ML estimates for possibly hypothetical materials (not simulated directly).

crystal & symmetry & case & theory & migration barrier [eV] \\
\hline
hexagonal Pr$_4$EuHf$_6$N$_8$ & P$\bar{6}$m2, #187 & $\mathrm{N_{i}}$ diffusion, path: the easiest & ML-r2SCAN on a learned potential's paths & 1.3 \\